Task: estimate the ML-r2SCAN+rVV10 result for melt-quenched amorphous Hf22.6Ta5.6Al5O66.8 (remark: a learned potential made the glass).
Answer: formation energy -3.5 eV/atom

Q: What does ML-r²SCAN give for Ga2AsP(001) covered by Hf5Si3?
A: The interface energy is 0.3 J/m².